Machine-learning estimates, not calculations

estimated r2SCAN+rVV10 predicts that Fm-3m Pt(110) on R-3m HgIn(01-12) has a work of separation of 3.36 J/m². estimated r2SCAN+rVV10 gives tetragonal Pt<sub>3</sub>Ge(101) deposited on rock-salt LiF(100) (remark: this method failed a lab check: work of separation) a work of separation of 0.38 J/m². estimated r2SCAN+rVV10 predicts that P4/mbm Hf3Ge2(110) on Pnma GdAlO3(100) (remark: this method failed a lab check: work of separation) has a work of separation of 2.66 J/m². estimated r2SCAN+rVV10 gives bcc Mo(111) deposited on hexagonal Hf(0001) a work of separation of 4.39 J/m².